Formula & Functional & Remark & Electron barrier [eV] \\
\hline
a-Sc₀.₇Mg₀.₃O₀.₈₂N₀.₃₅ on top of 4H-SiC & ML-r2SCAN with hybrid band edges & a learned potential made the glass; this method failed a lab check & 0.1 \\
amorphous Ga0.8Ca0.2O1.02N0.25 on monolayer MoS2 & ML-r2SCAN with hybrid band edges & a learned potential made the glass; this method failed a lab check & 1.1 \\
amorphous Nb0.7Si0.3O2.35 on 4H-SiC & ML-r2SCAN with hybrid band edges & a learned potential made the glass; this method failed a lab check & 0.1 \\
a-Sc₀.₇Si₀.₃O₁.₆₅ on top of InAs & ML-r2SCAN with hybrid band edges & a learned potential made the glass; this method failed a lab check & 3.9 \\
amorphous La0.8Be0.2O1.02N0.25 on GaN & ML-r2SCAN with hybrid band edges & a learned potential made the glass; this method failed a lab check & 1.0 \\
amorphous AlErO3 on GaAs & ML-r2SCAN with hybrid band edges & a learned potential made the glass; this method failed a lab check; 4f levels left out & 2.2 \\
a-Er₂Mg₂O₅ on top of 1L WS₂ & ML-r2SCAN with hybrid band edges & a learned potential made the glass; this method failed a lab check; 4f levels left out & 2.9 \\
amorphous Zr0.7Ti0.3O2 on 4H-SiC & ML-r2SCAN with hybrid band edges & a learned potential made the glass; this method failed a lab check & 0.0 \\
a-LaO₁.₂₉N₀.₁₄ on top of 4H-SiC & ML-r2SCAN with hybrid band edges & a learned potential made the glass; this method failed a lab check & -0.1 \\
a-Mg₀.₇Al₀.₃O₀.₈₄N₀.₂₁ on top of GaN & ML-r2SCAN with hybrid band edges & a learned potential made the glass; this method failed a lab check & 0.9 \\
amorphous Hf0.9Sr0.1O1.63N0.18 on 4H-SiC & ML-r2SCAN with hybrid band edges & a learned potential made the glass; this method failed a lab check & 0.6 \\
a-SnSrO₃ on top of Si & ML-r2SCAN with hybrid band edges & a learned potential made the glass; this method failed a lab check & -0.2 \\
amorphous Ti0.6Hf0.4Te1.71N0.19 on Ge & ML-r2SCAN with hybrid band edges & a learned potential made the glass; this method failed a lab check & 1.4 \\
a-Ga₀.₅Si₀.₅O₀.₃₉N₀.₉₁ on top of GaSb & ML-r2SCAN with hybrid band edges & a learned potential made the glass; this method failed a lab check & 1.3 \\
a-Sc₀.₇Al₀.₃O₁.₅ on top of 4H-SiC & ML-r2SCAN with hybrid band edges & a learned potential made the glass; this method failed a lab check & 0.9 \\
amorphous Sm0.8In0.2O1.5 on Ge & ML-r2SCAN with hybrid band edges & a learned potential made the glass; this method failed a lab check; 4f levels left out & 1.7 \\
amorphous B0.6Ta0.4O1.9 on Ga2AsSb & ML-r2SCAN with hybrid band edges & a learned potential made the glass; this method failed a lab check & 1.9 \\
a-P₂O₃ on top of 4H-SiC & ML-r2SCAN with hybrid band edges & a learned potential made the glass; this method failed a lab check & 4.3 \\
amorphous P2O5 on Si & ML-r2SCAN with hybrid band edges & a learned potential made the glass; this method failed a lab check & 3.9 \\
amorphous Ca0.6Si0.4S1.02N0.25 on 4H-SiC & ML-r2SCAN with hybrid band edges & a learned potential made the glass; this method failed a lab check & 0.9 \\
a-Ga₀.₆Hf₀.₄O₁.₇ on top of 4H-SiC & ML-r2SCAN with hybrid band edges & a learned potential made the glass; this method failed a lab check & -0.1 \\
a-Sr₀.₇Sc₀.₃O₁.₁₅ on top of Ge & ML-r2SCAN with hybrid band edges & a learned potential made the glass; this method failed a lab check & 2.2 \\
amorphous Be0.6Zr0.4O1.4 on 3C-SiC & ML-r2SCAN with hybrid band edges & a learned potential made the glass; this method failed a lab check & 2.6 \\
a-Ge₀.₆Sc₀.₄O₁.₅₄Sn₀.₁₇ on top of GaN & ML-r2SCAN with hybrid band edges & a learned potential made the glass; this method failed a lab check & 0.8 \\